Machine-learning estimates:

| Formula | Space group | System | Functional | Remark | Result |
|---|---|---|---|---|---|
| rhombohedral AgSbP$_{3}$ | R$\bar{3}$, No. 148 | Sb-on-P antisite (Sb$_{P}$), in the growth limit that most favours this defect | ML-r²SCAN+rVV10 with HSE06 band edges | further charges may be stable | formation energy with Fermi level in mid gap 0.23 eV |
| monoclinic ordered CdTe$_{0.2}$Se$_{0.7}$S$_{0.1}$ | C2/c, No. 15 | - | ML-r²SCAN+rVV10 | - | bulk modulus 51.7 GPa |